ML-r2SCAN with spin–orbit coupling gives AgYSrO₃ (P2₁/m, monoclinic) a conduction spin splitting of 0.0 meV.
ML-r2SCAN with spin–orbit coupling gives Ba6Bi2SbN (P21/c) a conduction spin splitting of 0.0 meV.
ML-r2SCAN with spin–orbit coupling gives LaRbF₄ (P2₁/m, monoclinic) a conduction spin splitting of 0.0 meV.
ML-r2SCAN with spin–orbit coupling predicts that ordered CdTe₀.₂₅Se₀.₇₅ (Pmm2, orthorhombic) has a conduction spin splitting of 0.0 meV.
ML-r2SCAN with spin–orbit coupling predicts that KSbP₂S₆ (P2₁, monoclinic) has a conduction spin splitting of 67.7 meV.
ML-r2SCAN with spin–orbit coupling gives KHICl (Pm, monoclinic) a conduction spin splitting of 0.1 meV.
ML-r2SCAN with spin–orbit coupling gives Sc₂MgBaCs₂Ge₄O₁₄ (P-1, triclinic) a conduction spin splitting of 0.0 meV.
ML-r2SCAN with spin–orbit coupling gives Zn₂Hf₂Ca₄Te₁₀S (Cmc2₁, orthorhombic) a conduction spin splitting of 1.3 meV.
ML-r2SCAN with spin–orbit coupling gives SnTi₄O₁₀ (P-1, triclinic) a conduction spin splitting of 0.0 meV.
ML-r2SCAN with spin–orbit coupling predicts that Y₅NaS₈ (I-4, tetragonal) has a conduction spin splitting of 0.0 meV.
ML-r2SCAN with spin–orbit coupling predicts that Sr10Bi6Si13N30 (P1) has a conduction spin splitting of 23.9 meV.
ML-r2SCAN with spin–orbit coupling predicts that Y3AsN4 (I-43m) has a conduction spin splitting of 0.0 meV.
ML-r2SCAN with spin–orbit coupling gives ScY₃Na₄S₈ (R-3m, rhombohedral) a conduction spin splitting of 0.0 meV.
ML-r2SCAN with spin–orbit coupling predicts that SrSO₃ (P2₁/c, monoclinic) has a conduction spin splitting of 0.0 meV.
ML-r2SCAN with spin–orbit coupling gives RhLa₄Si₅O₁₈ (P1, triclinic) a conduction spin splitting of 0.6 meV.
ML-r2SCAN with spin–orbit coupling predicts that Bi₂PbS₄ (R-3m, rhombohedral) has a conduction spin splitting of 0.0 meV.